K3Cd2SbAs2 (P-1, #2) was studied in ML-r2SCAN+rVV10, where its hole effective mass equals 0.74 m_0.

Within ML-r2SCAN meta-GGA, Hg14ZnSb (P-6m2, #187) is found to have a ΔE_f of 0.04 eV/atom.

Within ML-r2SCAN+U, a (10-14) slab of corundum-type Co2O3 (from the bulk band edges) is found to have a valence band maximum below the vacuum level of 6.97 eV.

Within ML-r2SCAN+rVV10 with HSE06 band edges, a PtP2 (110)/hexagonal MoS2 (0001) stack is found to have a valence band offset ΔE_v (positive if lower in MoS2) of -0.08 eV.

Mo7WO24 (Cmce, #64) was studied in ML-r2SCAN meta-GGA, where its hole effective mass equals 3.17 m_0.

O16H19Ru2Sb (P-1) was studied in ML-r2SCAN+rVV10, where its m_e* equals 21.3 m_0.

Within ML-r2SCAN+rVV10, Ta3S2 (010) on top of cubic La2O3 (110) (remark: this method failed a lab check) is found to have a work of interfacial separation of 0.48 J/m2.

Within ML-r2SCAN meta-GGA, amorphous Al68Hf24Si8 oxynitride with 34% N (remark: a learned potential made the glass) is found to have a static dielectric constant of 12.1.

Na4Al4Si19 (I-43m) was studied in ML-DD-r2SCANH, where its predicted band gap equals 0.92 eV.

Within ML-r2SCAN with HSE06's shift, melt-quenched amorphous 69.3SiO2·19Al2O3·11.8B2O3 (remark: a learned potential made the glass; this method failed a lab check) is found to have a predicted Tauc optical gap of 6.89 eV.

Within ML-r2SCAN meta-GGA, the Am_Ge + Ge_Am antisite pair in Y3AmGe3 (R3c, #161) (charge: 0) is found to have a close anti-site pair energy of 3.13 eV.

Within ML-r2SCAN meta-GGA, Cr5Ge2O12 (P6322, #182) is found to have a predicted band gap of 1.65 eV.

Within ML-r2SCAN meta-GGA, LiBa3CeMgZn4As7 (R3m, #160) is found to have an optical dielectric constant calculated with r2SCAN of 11.8.

Within ML-r2SCAN+rVV10, melt-quenched amorphous Ti0.69Na0.31O1.023N0.341 (remark: a learned potential made the glass) is found to have an elastic modulus (E) of 103 GPa.

Na migration by the interstitial mechanism in NaTa3O8 (C2/c) (charge: 1, path: the easiest) was studied in ML-HSE06 on a learned potential's paths, where its migration energy equals 0.66 eV.

Within ML-r2SCAN+rVV10, melt-quenched amorphous 85.1ZnO·10.3Ga2O3·4.6Ta2O5 (remark: a learned potential made the glass) is found to have a mass per unit volume of 5.87 g/cm3.